Approximate values from a learned model for materials that may not exist:

ML-r²SCAN run on monoclinic K2TiSi6O15 [P2_1, No. 4], (10-1) facet, from the bulk band edges finished: ionization potential = 7.15 eV
ML-HSE06 + SOC run on In0.3125Ga0.6875As0.75Sb0.25/In0.1875Al0.8125As interface, (001) orientation, at the in-plane lattice constant of InP (remark: this method failed a lab check) finished: conduction band offset (In0.1875Al0.8125As relative to In0.3125Ga0.6875As0.75Sb0.25) = 0.62 eV
ML-r²SCAN run on orthorhombic Sr3Ag2Au [Cmmm, No. 65] finished: predicted band gap = 0.00 eV
an ML model of a dielectric-dependent hybrid + SOC run on SrHf0.25Sn0.75O3/Sr0.5Pb0.5TiO3 interface, (001) orientation, at the in-plane lattice constant of SrTiO3 (remark: this method failed a lab check) finished: valence band offset (SrHf0.25Sn0.75O3 relative to Sr0.5Pb0.5TiO3) = -1.76 eV
ML-r²SCAN run on tetragonal Cu2BeSiS4 [I-4, No. 82] finished: hole effective mass m_h* = 1.21 m₀
ML-r²SCAN run on trigonal Pb3Zr2TiO9 [P3m1, No. 156] finished: static relative permittivity = 103
ML-r2SCAN+rVV10 with HSE06 band edges run on triclinic Tl2SiS3 [P-1, No. 2], substitutional N impurity at the S site (remark: further charges may be stable) finished: (0/-) charge transition level above the VBM = 0.51 eV
ML-r²SCAN run on Sr3Au–ZrO2 interface, with 2 interfacial O atoms per nm² (remark: a learned potential made the glass; this method failed a lab check) finished: effective work function = 3.51 eV
ML-r2SCAN+D4 run on AlSiAsS [R3m] finished: G = 21.4 GPa
ML-r²SCAN run on monoclinic AuGdTe2O8 [P2/c, No. 13], (011) facet finished: surface energy γ = 0.58 J/m^2
ML-r²SCAN run on tetragonal YNi2Sb2 [P4/nmm, No. 129] finished: predicted band gap = 0.00 eV
ML-HSE run on Sr6Mg2Sb2Te5 [R-3m], Mg vacancy (remark: further charges may be stable) finished: (0/-) charge transition level above the VBM = 0.30 eV
ML-r2SCAN+rVV10 run on Cu2InBS4 [I-42m], (102) surface finished: surface energy γ = 0.62 J/m^2
ML-r2SCAN with HSE06 band edges run on tetragonal Sr3GeO5 [P4/ncc, No. 130], substitutional Si impurity at the O site, in the growth regime where the defect forms most readily (remark: further charges may be stable) finished: formation energy for E_F in the middle of the band gap = 5.02 eV
ML-r2SCAN+rVV10 run on tetragonal Ba2SnO4(001) on a bct Pa(110) substrate (remark: this method failed a lab check) finished: ideal work of separation = 1.21 J/m^2
ML-r²SCAN run on a-Hf0.64Sc0.36O1.82 (remark: a learned potential made the glass) finished: zero-frequency dielectric constant = 19.8